Estimates for ideal, clean interfaces

| Formula | Method | Remark | Ideal work of separation [J/m2] |
|---|---|---|---|
| P63/mmc Sm(0001) on R-3m MgB9N(0001) | ML-predicted r2SCAN+rVV10 | this method failed a lab check: work of separation | 2.64 |
| Fm-3m ZrN(100) on Pm-3m ScRh3(111) | ML-predicted r2SCAN+rVV10 | - | 2.92 |
| HoTl(100)/MgCl2(0001) | ML-predicted r2SCAN+rVV10 | this method failed a lab check: work of separation | 0.44 |
| SrCaSi(001)/Sm2O2Te(102) | ML-predicted r2SCAN+rVV10 | - | 0.92 |
| Ti2N(110)/GdVO4(100) | ML-predicted r2SCAN+rVV10 | this method failed a lab check: work of separation | 3.04 |
| Pnma GeS(001) on P63/mmc CaIn2P2(0001) | ML-predicted r2SCAN+rVV10 | - | 0.89 |
| K(110) in contact with Ti-terminated Ti2AlC(0001) (211 MAX structure) | ML-predicted r2SCAN+rVV10 | this method has passed no lab check, and failed one on pairs that react | 0.92 |
| AlGaAs2(100) [zincblende (110)]/SiC(110) (F-43m) | ML-predicted r2SCAN+rVV10 | - | 1.79 |
| Pm-3m FeCo(110) on Pm-3m MgPd(110) | ML-predicted r2SCAN+rVV10 | - | 3.25 |
| Ta2C(0001)/ZnSnP2(101) | ML-predicted r2SCAN+rVV10 | this method failed a lab check: work of separation | 3.11 |
| LaMg(110)/MoSe2(0001) | ML-predicted r2SCAN+rVV10 | this method failed a lab check: work of separation | 0.96 |
| TiH2(101)/MoP2(010) | ML-predicted r2SCAN+rVV10 | - | 1.94 |
| ScGe2(010)/NbAs(001) | ML-predicted r2SCAN+rVV10 | - | 4.13 |
| NiMnSb(111)/PtS2(0001) | ML-predicted r2SCAN+rVV10 | this method failed a lab check: work of separation | 1.9 |
| Ti5Al2C3(0001)/InF3(0001) | ML-predicted r2SCAN+rVV10 | this method failed a lab check: work of separation | 5.26 |
| ThNi2(0001)/tetragonal PbTiO3(100) | ML-predicted r2SCAN+rVV10 | this method failed a lab check: work of separation | 2.53 |